Estimates, from a fitted model

# ML-estimated lattice constant c [Å]; ML-estimated thermal conductivity [W/m·K]; ML-estimated volume modulus [gigapascals]; ML-estimated volume per atom [Å³]
Sm2Co6Si3 (P-62m) is 5.51 11.0 141 14.36
Sr₄Cd₃Ge₃O₁₅ (P6₃/m) is 6.97 2.75 94 14.46
Rb₂TeC₂ (I4/mmm) is 9.05 1.85 20.6 29.9
NdZnGa3 (I4/mmm) is 11.29 21.5 77 19.17
Mn2.41Fe0.59Sn (P63/mmc) is 5.88 4.08 72 15.13
Na2PdN2 (I4/mmm) is 8.34 5.3 56 14.16
thallium yttrium telluride TlYTe₂ (R3̄m) is 24.14 1.06 32.7 33.6
Ti₂CSb₂ (P3̄m1) is 11.30 15.3 65 18.18
Mo-Au compound Mo₂Au (P6/mmm) is 6.60 38.5 235 15.99
lithium germanide LiGe₆ (P6/mmm) is 7.37 19.5 63 19.87
titanium cobalt aluminum silicide Ti₀.₂Co₀.₈₃₈Al₁.₉₅Si₀.₀₁₂ (I4₁/amd) is 10.81 12.1 138 13.86
Cu-Ag-Au compound CuAg₀.₁Au₀.₉ (P4/mmm) is 10.37 153 154 14.46
LaYb2BrO4 (P4/mmm) is 11.17 3.06 83 16.59
GaSi₅Sb₂ (I4/mcm) is 12.19 6.5 66 22.5
holmium rhodium antimonide Ho₆RhSb₂ (P6̄2m) is 4.459 3.29 67 26.2
Ni₃GeInSSe (R3̄m) is 13.93 14.1 93 15.92
MnSi₃Os (I4mm) is 9.97 9.6 203 13.01
lithium strontium gallium phosphide Li₃Sr₃GaP₄ (P6₃mc) is 7.54 2.56 48.6 21.9
thulium ruthenium antimonide Tm₆RuSb₂ (P6̄2m) is 5.06 3.34 70 25.6
CaGa2H2 (P-3m1) is 4.979 4.91 49.4 14.46
NaTi2P3O12 (R-3c) is 17.77 3.14 78 12.60
magnesium copper manganese germanide Mg₀.₈₅Cu₀.₁₅MnGe (P4/nmm) is 6.98 5.6 71 16.58
MgTlP₃O₉ (P6̄c2) is 10.58 1.90 62 13.69
HoIrVO (P4/nmm) is 8.25 5.9 170 14.77